Calculated results with some random noise added

Q: What does approximate HSE06 give for Cl_S bound to a nearest-neighbour S vacancy in the +3 charge state in ZnS (zinc-blende) (remark: The guest and the vacancy have formal charges of one sign, so they may repel, and be kept together only by the definition)?
A: The kinetic barrier to long-range diffusion (in all three dimensions) is 1.25 eV.

Q: What does approximate r2SCAN give for vacancy-mediated Se_C (V_C partner) in charge state 0 in C (diamond-cubic) (remark: r2SCAN's barrier changed by +0.40 eV from the smaller supercell to the larger, so it may not be converged in the cell's size; The program warned of excitonic_instability at the lowest form or on the highest hop, so an electronic state may not be the lowest; At the highest saddle the closed shell isn't the lowest electronic state)?
A: The diffusion barrier (in all three dimensions) is 8.95 eV.

Q: What does approximate r2SCAN give for vacancy-mediated O_Si (V_Si partner) in charge state -2 in SiC (space group F-43m) (3C, unpaired electrons: 2) (remark: If the spin changes on the way, to 0 unpaired electrons, the barrier in r2SCAN could be as low as 6.79 eV; If the spin changes on the way, to 0 unpaired electrons, the barrier in HSE06 could be as low as 6.85 eV; In r2SCAN, in the smaller cell, this record's own spin lies at only 7.41 eV at the highest saddle of the path with 0 unpaired electrons)?
A: The long-range migration barrier (in all three dimensions) is 7.88 eV.

Q: What does approximate r2SCAN give for Ni_i^0 in CdTe (space group F-43m) (zinc-blende) (remark: The lowest form's or the saddle's largest moves, in the smaller cell and then in HSE06, add up to over 0.8 Å, so HSE06's value is less sure)?
A: The hopping barrier for long-range diffusion (in all three dimensions) is 0.11 eV.